formula	space group	case	method	defect formation energy [eV]
AlNi2 intermetallic	Fd-3m, No. 227	neutral Ni vacancy defect, Ni-rich	ML-r²SCAN	1.42
GaAgCa3As2S2	Cc, No. 9	neutral S vacancy defect, S-rich	ML-HSE06	4.17
Bi2SiO4S	P2_1, No. 4	neutral S vacancy defect, S-rich	ML-r²SCAN	2.74
scandium chromium oxide (Sc2Cr3O12)	P2_1/c, No. 14	neutral O vacancy defect, O-rich	ML-r²SCAN	2.81
PdCu10Cr2Hf14S38	P-4, No. 81	neutral S vacancy defect, S-rich	ML-r²SCAN	2.44
ordered K0.75Li2.25O2	P2_1/m, No. 11	neutral O vacancy defect, O-rich	ML-r²SCAN	1.06
Be2Ge2N3P	C2	neutral N vacancy, N-rich	ML-r²SCAN	3.44
Pt2Al3 intermetallic	P-3m1, No. 164	neutral Al vacancy defect, Al-rich	ML-r²SCAN	2.55
Nb3Se2S4	P3m1	neutral Se vacancy, Se-rich	ML-r²SCAN	2.18
In2SbSe2	R-3m, No. 166	neutral Se vacancy defect, Se-rich	ML-r²SCAN+rVV10	2.19
Sc6Ga2N	P4/mmm	neutral N vacancy, N-rich	ML-r²SCAN	4.39
Ge2Sb2MoS9	P2_1/c, No. 14	neutral S vacancy defect, S-rich	ML-r²SCAN+rVV10	1.12